Machine-learning estimates, not calculations

polar orthorhombic HfO2, F-on-O substitution adjacent to the Lu_Hf substitutional defect / estimated HSE06 / binding energy, neutral complex from neutral partners: 5.49 eV
4H-silicon carbide, vanadium dopant on a silicon site adjacent to an interstitial beryllium atom / ML-HSE06 / E$_b$ (vanadium$_\text{Si}^{+}$ + Be$_\text{i}^{2+}$ ⇌ (vanadium$_\text{Si}$-Be$_\text{i}$)$^{3+}$, positive means attraction): -0.16 eV